K (110)/corundum-type Al₂O₃ (0001) | ML-r²SCAN+rVV10 with HSE06 band edges | n-type barrier height 2.9 eV
Al (111)/Sc₂O₃ (110) | ML-r²SCAN+rVV10 with HSE06 band edges | n-type barrier height 1.4 eV
Re(0001) on LaInO3(010) (orthorhombic perovskite structure) | ML-r²SCAN+rVV10 with HSE06 band edges | n-type barrier height 1.5 eV
Sr (001)/Y₂Si₂O₇ (110) | ML-r²SCAN+rVV10 with HSE06 band edges | n-type barrier height 1.1 eV
Cu₃Au (111)/anatase-type TiO₂ (101) | ML-r²SCAN+rVV10 with HSE06 band edges | n-type barrier height 0.2 eV
Bi (0001)/SrO (110) | ML-r²SCAN+rVV10 with HSE06 band edges | n-type barrier height 1.7 eV
Cr (110)/Al₂SiO₅ (101) | ML-r²SCAN+rVV10 with HSE06 band edges | n-type barrier height 2.6 eV
Rh(001) on Li-ended LiAlO2(101) (γ-LiAlO2 structure) | ML-r²SCAN+rVV10 with HSE06 band edges | n-type barrier height 2.8 eV
Cu (111)/SrMoO₄ (001) | ML-r²SCAN+rVV10 with HSE06 band edges | n-type barrier height 0.9 eV
La (111)/La₂SiO₅ (1̄01) | ML-r²SCAN+rVV10 with HSE06 band edges | n-type barrier height 1.5 eV
V(110) on BaO-ended BaTiO3(001) (cubic perovskite structure) | ML-r²SCAN+rVV10 with HSE06 band edges | n-type barrier height -0.1 eV
Pt (001)/La₂O₃ (0001) | ML-r²SCAN+rVV10 with HSE06 band edges | n-type barrier height 3.0 eV